Estimates from a network trained on simulations for possibly hypothetical materials (not first-principles results).

A dilute Hf solute in Au was studied in ML-r2SCAN, where its solution enthalpy referenced to the pure solute element equals -1.80 eV.

Within ML-r²SCAN with HSE06 band edges, H-terminated diamond (111) contacted by ZrPt3 (remark: this method failed a lab check) is found to have a barrier height ΦBn of 4.62 eV.

Within ML-r²SCAN+rVV10 with HSE06 band edges, Be(0001) on Zr-ended CaZrO3(010) (orthorhombic perovskite structure) is found to have a barrier height ΦBn of 2.20 eV.

Within ML-r2SCAN, Nb6RuCu in Pm-3 is found to have a predicted VBM–CBM gap of 0.00 eV.

TcPOF5 in P1 was studied in ML-r²SCAN, quasi-harmonic to first order, where its direction-averaged linear expansion coefficient αL(300 K) computed with the r2SCAN functional equals 22.7 ×10⁻⁶ K⁻¹.

Within ML-r²SCAN+rVV10, monolayer MoS2 on NiSi2(111) is found to have a Wad (unrelaxed) of 0.37 J m-2.

A N dopant on an O site in CuNbO3 in C2/m was studied in ML-r²SCAN with HSE06 band edges (remark: further charges may be stable), where its (+1/0) charge transition level above the VBM equals 0.30 eV.

Ni2TcO4(OH)3 in P-3 was studied in ML-r²SCAN+U+rVV10, where its formation energy equals -1.25 eV/atom.

Within ML-r²SCAN+rVV10, a neutral S vacancy in KBa4S5 in Immm (S-rich) is found to have an E_f of 0.42 eV.

Within ML-r2SCAN, crystalline Ti3Mo on a ZrO2 substrate, with 2 interfacial O atoms per nm² (remark: a learned potential made the glass; this method failed a lab check) is found to have an eWF of 3.58 eV.

Within ML-HSE06 + SOC, the junction between GaN and Mg0.125Cd0.125Zn0.75O, strained to GaN (0001) (remark: this method failed a lab check) is found to have a valence band offset of GaN with respect to Mg0.125Cd0.125Zn0.75O of -0.05 eV.

CdSe (000-1) contacted by ZrIr2 was studied in ML-r2SCAN, where its interface energy per unit area equals 0.52 J m-2.